Estimated by a model fitted to DFT

Within ML-HSE06, the nearest-neighbour configuration of Nb substituting for Sn and Ca occupying one Sn site in tetragonal rutile SnO2 is found to have a Fermi-level-dependent binding energy at the conduction band's bottom of 1.37 eV. Within ML-HSE06, interstitial Cu next to interstitial Na in bulk hexagonal BN is found to have a binding energy (positive if they attract) (Fermi level at the valence band's top) of -1.45 eV. A complex of Fe at a Mo site and Li replacing a Mo atom in molybdenite (MoS2) [P63/mmc] was studied in ML-predicted HSE06, where its fixed-charge binding energy for Fe_Mo(0) + Li_Mo(-1) → Fe_Mo–Li_Mo(-1) equals 0.19 eV. Within ML-estimated HSE06, an As_Al substitution next to a Cu_i interstitial in rhombohedral LaAlO3 is found to have a binding energy (positive if they attract) (As_Al(+2) + Cu_i(+3) → As_Al–Cu_i(+5)) of -0.93 eV. Within surrogate HSE06, Be on W's site next to a vacancy of W in bulk 2H-WSe2 (remark: shallow levels aren't counted) is found to have a thermodynamic -2/-3 level above the valence band of 1.2 eV. Within surrogate HSE06, a nearest-neighbor pair of interstitial manganese and a potassium interstitial in CaF2 [Fm-3m] is found to have a binding energy (positive if they attract) (K_i(+1) + Mn_i(+2) → K_i–Mn_i(+3)) of -0.71 eV. A nearest-neighbor pair of interstitial H and Al on the Si site in alpha-quartz SiO2 [P3221] was studied in ML-estimated HSE06, where its binding energy (attraction positive) for Al_Si(-1) + H_i(-1) → Al_Si–H_i(-2) equals -0.9 eV. A C interstitial beside Se at a P site in zinc-blende InP [F-43m] was studied in ML-HSE06, where its complex binding energy for total charge +2 equals -0.33 eV. Ba on C's site next to S on C's site in 4H-SiC was studied in estimated HSE06, where its fixed-charge binding energy (q = -1) equals 1.16 eV. The 1NN complex of the F_i defect with the Cu interstitial in diamond cubic Si was studied in estimated HSE06, where its binding energy (Fermi level at mid-gap) equals 0.4 eV. C in place of one Zn atom next to a V_S vacancy in zinc-blende ZnS [F-43m] was studied in ML-HSE06, where its energy gain upon C_Zn(-1) + v_S(0) → C_Zn–v_S(-1) equals 1.68 eV. The As_N-Mn_Al pair in wurtzite AlN [P63mc] was studied in surrogate HSE06 (remark: shallow levels aren't counted), where its ε(+2/+1) above the valence band maximum equals 1.19 eV. Within ML-estimated HSE06, the C_O-Cd_Ga complex in beta-Ga2O3 is found to have a complex binding energy for total charge +5 of 3.74 eV. Ta on the Zr site paired with an extra, interstitial Mn atom in monoclinic ZrO2 [P21/c] was studied in ML-estimated HSE06 (remark: shallow levels aren't counted), where its (+4/+3) level measured from the valence band maximum equals 1.8 eV. Within estimated HSE06, the Mg-on-Al substitution next to substitutional Sb on the Al site in α-Al2O3 is found to have a pair binding energy at total charge -3 of -0.58 eV. The La_Ga-Si_Ga pair in zinc-blende GaSb [F-43m] was studied in ML-HSE06, where its reaction energy gain for La_Ga(0) + Si_Ga(+1) → La_Ga–Si_Ga(+1) equals 0.12 eV.